Surrogate-model predictions

Crystal & Symmetry & System & Method & Remark & Result \\
\hline
alpha-quartz SiO2 & P3221 & Y on Si's site next to interstitial Li & ML-estimated HSE & shallow levels aren't counted & (+/0) CTL below the CBM 6.63 eV \\
monoclinic zirconium oxide & P2$_{1}$/c, #14 & interstitial As (As$_{i}$) diffusion, q = +1 & ML-estimated r²SCAN & - & migration barrier 2.76 eV \\
wurtzite zinc(II) oxide & P6$_{3}$mc, #186 & interstitial Al (Al$_{i}$) diffusion, q = +1 & ML-estimated HSE & - & migration barrier 1.08 eV \\
monoclinic HfO2 & P21/c & B on Hf's site next to interstitial Co & ML-estimated HSE & shallow levels aren't counted & (0/−) CTL above the VBM 4.22 eV \\
anatase titania & I4$_{1}$/amd, #141 & vacancy-mediated F diffusion on the O sublattice, q = +1 & surrogate r²SCAN & - & migration barrier 2.22 eV \\
wurtzite gallium(III) nitride & P6$_{3}$mc, #186 & interstitial H (H$_{i}$) diffusion, q = -1 & ML-predicted r²SCAN & - & migration barrier 1.65 eV \\
MoS2 & P63/mmc & Ca migration by the interstitial mechanism, bulk 2H, charge +2 & estimated r²SCAN & - & migration barrier 1.35 eV \\
wurtzite aluminium nitride & - & complex formed by substitutional P on the Al site and substitutional As on the Al site & surrogate HSE & shallow levels aren't counted & (2+/0) CTL below the CBM 1.94 eV \\